Estimates for ideal, clean interfaces

Calculations on I41/amd TiO2(101) on Pm-3m CsBr(110) with ML-predicted r2SCAN+rVV10 yield a work of separation per unit area of 0.35 J/m². Calculations on K (110) bonded to LiYF₄ (112) with ML-predicted r2SCAN+rVV10 (remark: this method failed a lab check: a work of adhesion's change between two substrates) yield an interface separation energy of 0.41 J/m². Calculations on TaN (10-11) [P-6m2] covered by Cu₃Sn (001) with ML-predicted r2SCAN+rVV10 yield a work of separation per unit area of 3.05 J/m². With ML-predicted r2SCAN+rVV10, we obtain for BeSe (100) covered by Dy (10-10) (remark: this method failed a lab check: work of separation) a work of separation per unit area of 2.01 J/m². Calculations on BaI₂ (101) covered by CaGeN₂ (100) with ML-predicted r2SCAN+rVV10 yield a work of separation per unit area of 1.02 J/m². Calculations on TiAl (101) bonded to Mo-ended Mo₃Si (110) with ML-predicted r2SCAN+rVV10 (remark: this method has passed no lab check, and failed one on pairs that react) yield an interface separation energy of 4.19 J/m². Calculations on Pr₂O₂Te (101) covered by Mo₂GaC (0001) with ML-predicted r2SCAN+rVV10 (remark: this method failed a lab check: work of separation) yield a work of separation per unit area of 1.73 J/m². Calculations on ZrH₂ (101) covered by NbRu (111) with ML-predicted r2SCAN+rVV10 yield a work of separation per unit area of 3.17 J/m². With ML-predicted r2SCAN+rVV10, we obtain for Ga (010) bonded to Ta₂C (01−11) (remark: this method has passed no lab check, and failed one on pairs that react) an interface separation energy of 2.7 J/m². Calculations on Al (110) covered by Co₂AlSi₂ (11-20) with ML-predicted r2SCAN+rVV10 yield a work of separation per unit area of 2.26 J/m². Calculations on CoSn₂ (100) covered by RuB₂ (110) with ML-predicted r2SCAN+rVV10 yield a work of separation per unit area of 1.81 J/m². Calculations on Sr (0001) covered by ThTe (110) with ML-predicted r2SCAN+rVV10 yield a work of separation per unit area of 1.05 J/m². With ML-predicted r2SCAN+rVV10, we obtain for Ti₂Se (110) covered by V₃Sn (111) a work of separation per unit area of 3.95 J/m². Calculations on Pd₂₀Te₇ (01-12) covered by BaNbO₃ (110) with ML-predicted r2SCAN+rVV10 yield a work of separation per unit area of 1.45 J/m². With ML-predicted r2SCAN+rVV10, we obtain for SnS₂ (0001) covered by CoSn₂ (101) (remark: this method failed a lab check: work of separation) a work of separation per unit area of 0.48 J/m². Calculations on HoTl (111) covered by Pd (111) with ML-predicted r2SCAN+rVV10 yield a work of separation per unit area of 3.67 J/m². Calculations on In (001) covered by HfSi₂ (001) with ML-predicted r2SCAN+rVV10 yield a work of separation per unit area of 1.5 J/m². With ML-predicted r2SCAN+rVV10, we obtain for Cmcm Pd3Te2(010) on P-4m2 Si3Ge(112) [diamond structure (110)] (remark: this method failed a lab check: work of separation) a work of separation per unit area of 1.88 J/m². Calculations on Hf₅Ge₃ (10-10) covered by Hf (0001) with ML-predicted r2SCAN+rVV10 yield a work of separation per unit area of 3.88 J/m². Calculations on Th₃N₄ (0001) covered by Ti₅Si₄ (100) with ML-predicted r2SCAN+rVV10 (remark: this method failed a lab check: work of separation) yield a work of separation per unit area of 2.43 J/m². With ML-predicted r2SCAN+rVV10, we obtain for Ca₄Bi₂O (001) covered by Ni₂Si (001) (remark: this method failed a lab check: work of separation) a work of separation per unit area of 1.72 J/m². With ML-predicted r2SCAN+rVV10, we obtain for SiO₂ (110) [I-42d] covered by Ti₂Se (100) (remark: this method failed a lab check: work of separation) a work of separation per unit area of 2.3 J/m². With ML-predicted r2SCAN+rVV10, we obtain for V (110) covered by Hf₃Ge₂ (100) a work of separation per unit area of 3.72 J/m². Calculations on R-3m HgIn(01-12) on F-43m AlSb(110) with ML-predicted r2SCAN+rVV10 (remark: this method failed a lab check: work of separation) yield a work of separation per unit area of 0.78 J/m².